compound  symmetry  system  theory  work function [eV]
Pt3Al4Ge4  Ibam  (051) surface  ML-r²SCAN  4.58
MnIn4Fe2Co  C222  (011) surface  ML-r²SCAN  4.26
tetragonal NbTi$_{2}$Ge(130) surface  P4$_{2}$/n  -  ML-r²SCAN+rVV10  3.97
MgMnAl2  P4/mmm  (102) surface  ML-r²SCAN  4.12
Pt2B  P63/mmc  (20-21) surface  ML-r²SCAN  5.38
In5Se8  F-43m  (110) surface  ML-r²SCAN+rVV10  5.96
orthorhombic MnPt$_{3}$Al$_{4}$(111) surface  Fddd  -  ML-r²SCAN  4.36
tetragonal FeCu$_{5}$PtO$_{10}$(100) surface  I4$_{1}$md  -  ML-r²SCAN  6.27
cubic Pd$_{2}$GaGe$_{3}$(111) surface  Pn$\bar{3}$m  -  ML-r²SCAN  4.51
monoclinic Hg$_{3}$Sb$_{4}$(31$\bar{1}$) surface  C2/m  -  ML-r²SCAN+rVV10  4.39
orthorhombic Sc$_{4}$AuSbO(010) surface  Cmcm  -  ML-r²SCAN  3.06
orthorhombic TaBIrPt(100) surface  Pmmm  -  ML-r²SCAN  5.03